Compound; Functional; Remark; Result
film of c-BN(110) on CuInS₂(110), coincidence cell 2; ML-r2SCAN+rVV10 with HSE06 band edges; -; valence band offset Ev(BN) − Ev(CuInS₂) -1.86 eV
film of InGaP₂(112) [zincblende (110)] on RuSb₂(010); ML-r2SCAN+rVV10 with HSE06 band edges; -; valence band offset Ev(InGaP₂) − Ev(RuSb₂) -0.10 eV
film of GaP(111)B on WSe₂(0001); ML-r2SCAN+rVV10 with HSE06 band edges; -; valence band offset Ev(GaP) − Ev(WSe₂) 0.51 eV
P63/m Si3N4(0001) on I-42d CuBS2(110); ML-r2SCAN+rVV10 with HSE06 band edges; -; valence band offset Ev(Si₃N₄) − Ev(CuBS₂) -0.32 eV
film of KDyS₂(101̄1) on hexagonal MoTe₂(0001); ML-r2SCAN+rVV10 with HSE06 band edges; 4f levels left out; valence band offset Ev(KDyS₂) − Ev(MoTe₂) -0.58 eV
I-42d AgAlTe2(110) on Pc Ag2ZnSiO4(010); ML-r2SCAN+rVV10 with HSE06 band edges; -; valence band offset Ev(AgAlTe₂) − Ev(Ag₂ZnSiO₄) 1.46 eV
film of BP(111)A on Bi₂Te₃(0001), coincidence cell 2; ML-r2SCAN+rVV10 with HSE06 band edges; -; valence band offset Ev(BP) − Ev(Bi₂Te₃) 0.08 eV
film of cubic GeTe(100) on ScPtSb(100); ML-r2SCAN+rVV10 with HSE06 band edges; -; valence band offset Ev(GeTe) − Ev(ScPtSb) -0.23 eV
Fm-3m CaSe(100) on P63/mmc BaAgSb(0001); ML-r2SCAN+rVV10 with HSE06 band edges; -; valence band offset Ev(CaSe) − Ev(BaAgSb) -3.21 eV
film of AlP(100) on Bi₂SiO₅(100); ML-r2SCAN+rVV10 with HSE06 band edges; -; valence band offset Ev(AlP) − Ev(Bi₂SiO₅) 1.67 eV
film of Ca₂Al₂O₅(010) on YF₃(010); ML-r2SCAN+rVV10 with HSE06 band edges; -; valence band offset Ev(Ca₂Al₂O₅) − Ev(YF₃) 3.65 eV
film of CdCN₂(011̄2) on CaSc₂O₄(100), coincidence cell 2; ML-r2SCAN+rVV10 with HSE06 band edges; -; valence band offset Ev(CdCN₂) − Ev(CaSc₂O₄) 0.78 eV
Fm-3m Li2Se(110) on Pm-3m Na3OCl(100); ML-r2SCAN+rVV10 with HSE06 band edges; -; valence band offset Ev(Li₂Se) − Ev(Na₃OCl) 0.79 eV
film of KAuO₂(011) on BaTe(100); ML-r2SCAN+rVV10 with HSE06 band edges; -; valence band offset Ev(KAuO₂) − Ev(BaTe) -1.63 eV
film of LiF(100) on SiO₂(001) [P4₁2₁2]; ML-r2SCAN+rVV10 with HSE06 band edges; -; valence band offset Ev(LiF) − Ev(SiO₂) -1.13 eV
film of MgGeP₂(110) on NaMgF₃(010), coincidence cell 2; ML-r2SCAN+rVV10 with HSE06 band edges; -; valence band offset Ev(MgGeP₂) − Ev(NaMgF₃) 5.42 eV